{"formula": "Al₁₅C₁₂Cr", "sg": "#160", "xc": "ML-r²SCAN", "formation energy from the elements [eV per atom]": -0.1}
{"formula": "LuMn₁₂", "sg": "#119", "xc": "ML-r²SCAN", "formation energy from the elements [eV per atom]": 0.0}